1. trigonal La2O2Se(0001)/ScAs(110) [F-43m] junction: ML-r²SCAN+rVV10 with HSE06 band edges valence offset (film less substrate) -0.9 eV
2. hexagonal LiO(0001)/orthorhombic Sb2Se3(100) junction: ML-r²SCAN+rVV10 with HSE06 band edges valence offset (film less substrate) 0.4 eV